- CdK2Br2F2 (#139): ML-r²SCAN+rVV10 shifted to the HSE06 gap refractive index at 589 nm 1.7
- Y2Li5Si4O13F (#11): ML-r²SCAN shifted to the HSE06 gap n∞ 1.6